Surrogate-model predictions

hexagonal MoS₂ (0001) covered by Rb₂O (111); estimated r²SCAN+rVV10; work per unit area to separate the interface into two free surfaces: 0.4 J m⁻²
Ca₂ZnN₂ (001) covered by triclinic HfZrO₄ (001) [baddeleyite (001)]; estimated r²SCAN+rVV10; work per unit area to separate the interface into two free surfaces: 1.6 J m⁻²
I41/amd Sn(100) on I4/mmm Mn2Au(001); estimated r²SCAN+rVV10; work per unit area to separate the interface into two free surfaces: 2.4 J m⁻²
Cu₃Au (111) covered by TiSi₂ (001) [Fddd]; estimated r²SCAN+rVV10; work per unit area to separate the interface into two free surfaces: 2.9 J m⁻²
TlSbTe₂ (0001) covered by Cr (110); estimated r²SCAN+rVV10 (remark: this method failed a lab check: work of separation); work per unit area to separate the interface into two free surfaces: 1.3 J m⁻²
Li₃TaO₄ (001) covered by YAg (100); estimated r²SCAN+rVV10 (remark: this method failed a lab check: work of separation); work per unit area to separate the interface into two free surfaces: 1.4 J m⁻²
Pt₃Si (110) covered by Zr (0001); estimated r²SCAN+rVV10; work per unit area to separate the interface into two free surfaces: 5.1 J m⁻²
AlP (110) covered by MoP (10-10); estimated r²SCAN+rVV10 (remark: this method failed a lab check: work of separation); work per unit area to separate the interface into two free surfaces: 1.3 J m⁻²